Estimated by a model fitted to DFT

Compound & Case & Functional & Remark & Result \\
\hline
wurtzite GaN & C on Ga's site next to interstitial Li & surrogate HSE06 & shallow levels aren't counted & (+2/+1) level measured from the valence band maximum 2.86 eV \\
4H-SiC & complex of Ba at a C site and Te substituting for C & ML-predicted HSE06 & shallow levels aren't counted & +3/+2 level, VBM-referenced 0.44 eV \\
wurtzite AlN & 1NN complex of one In atom in place of a host Al atom with Fe occupying one Al site & ML-HSE06 & shallow levels aren't counted & ε(+1/0) above the valence band maximum 0.45 eV \\
α-Al2O3 & C substituting for Al next to a N_i interstitial & ML-predicted HSE06 & shallow levels aren't counted & ε(+4/+3) above the valence band maximum 0.39 eV \\
monoclinic ZrO2 & Ba at a site normally held by Zr paired with interstitial Cl at nearest-neighbour distance & ML-HSE06 & shallow levels aren't counted & +3/+2 charge-state transition energy above the VBM 0.22 eV \\
α-quartz SiO2 & substitutional P on the O sublattice beside substitutional B on the Si sublattice & ML-HSE06 & shallow levels aren't counted & thermodynamic +1/0 level above the valence band 2.79 eV \\
monoclinic Ga2O3 & Na on Ga's site next to interstitial Ga & ML-estimated HSE06 & shallow levels aren't counted & location of ε(+2/+1) above the valence band edge 0.63 eV \\
monoclinic HfO2 & Fe on the Hf sublattice immediately neighbouring a single Ba atom replacing Hf & surrogate HSE06 & shallow levels aren't counted & transition level above valence band (-2/-3) 2.29 eV \\